Surrogate-model predictions

Within ML-predicted hybrid DFT (HSE06), a manganese interstitial complexed with an oxygen interstitial in monoclinic hafnium dioxide (space group P21/c, no. 14) (remark: shallow levels aren't counted) is found to have a (3+/2+) triple donor level above the valence band of 1.59 eV.